# Machine-learning estimates for known or invented materials

Task: estimate the ML-r²SCAN result for a dilute Pd dopant in Rh (space group I-43m, #217).
Answer: impurity solution energy relative to its pure element 0.26 eV

Task: estimate the ML-r2SCAN+rVV10 with HSE06 band edges result for a film of FePt(101) on LaOSe(201) (Cmce) (remark: this method failed a lab check).
Answer: electron injection barrier 1.20 eV